Within ML-r²SCAN, W-Ni glass (21 at.% Ni, balance W) (remark: a learned potential made the glass; the modulus is about 15% above a fully relaxed glass's) is found to have an E-modulus of 212 GPa.
Within ML-r²SCAN+rVV10 with HSE06 band edges, Ia-3 Dy2O3(110) on Cmcm NaAlF4(010) (remark: 4f levels left out) is found to have a valence band offset ΔEv (positive if lower in NaAlF₄) of 3.9 eV.
The (100) surface of Sm2Mo3O12 [C2/c] (from the bulk band edges) was studied in ML-HSE (remark: 4f levels left out), where its ionization energy equals 8.8 eV.
Sc3SrBi2O9 [P-3m1] was studied in ML-HSE, where its predicted VBM–CBM gap equals 0.0 eV.
AcAg₁₆Sc₈Al₇Se₃₂ [No. 81] was studied in ML-HSEsol, where its predicted VBM–CBM gap equals 2.5 eV.
Within an ML model of the study of adsorption in HSE06+D4 (starting from r²SCAN+rVV10's structures), the (001) NdLuMgNiO₈ surface [No. 12] is found to have a CO adsorption energy (HSE06+D4) of -0.9 eV.
Within ML-DD-r²SCANH, Li₄Ra₃Si₂P₆ [No. 15] is found to have a predicted VBM–CBM gap of 1.8 eV.
Within ML-r²SCAN+U, CaV2CdSnPtCl12 [P21] is found to have a me* of 13 m_0.
Within ML-r²SCAN+rVV10, the Al(111)/WC-ended W₂C(110) (ζ-Fe2N type) interface (remark: this method failed a lab check) is found to have an ideal work of separation (W_sep) of 3.5 J/m^2.
Within ML-r²SCAN, Ca2HfZn3GaNi8Au2 [C2] is found to have a bulk modulus K of 124 GPa.
Si-Ta-La-Al-O glass (cation ratio Si:Ta:La:Al = 34:26:24:16) was studied in ML-r²SCAN (remark: a learned potential made the glass), where its predicted E_gap (incl. tail states) equals 4.1 eV.
Within ML-r²SCAN+rVV10 with HSE06 band edges, P63/mmc AgCoO2(0001) on R3m CsGeI3(11-20) is found to have a valence band offset ΔEv (positive if lower in CsGeI₃) of -0.9 eV.
amorphous Ni72P24Te4 was studied in ML-r²SCAN (remark: a learned potential made the glass), where its ρ equals 7.8 g cm⁻³.
the (111) Ru₂FeHO₆ surface [No. 14] was studied in ML-r²SCAN, where its r2SCAN-calculated adsorption energy E_ads for NH₃ equals -1.6 eV.
the Zn–ZnO(10-10) interface was studied in ML-r²SCAN, where its specific interfacial energy equals 0.8 J/m^2.
Within ML-r²SCAN, ZnSiAsP [No. 24] is found to have an average LTC at 300 K excluding isotope scattering, from r2SCAN Boltzmann transport calculations of 21 W/m·K.